Estimates, from a fitted model

ML-estimated modulus of elasticity [GPa]:
NiPt7 200
Ta0.95Nb0.05C0.94 509
CoBiSeO 80
Y5Mg5Si6Ni4Ru12 (space group P4/mmm) 170
Sc2WS6 60
Ti0.48V0.52C 480
K5Li2B7O14 52
MoSbAu 110
Ti0.36Ta0.43V0.21C0.95Si0.05 470
GaFe3In 140
TaN0.0289C0.9351 509
Zn3H16W4N2C3Se14 27
CrNiSe 110
SrSc1.9Lu0.1O4 200
Ba2YNb0.9Ta0.1O6 (space group Fm-3m) 210
La0.8Ho2.2NbO7 190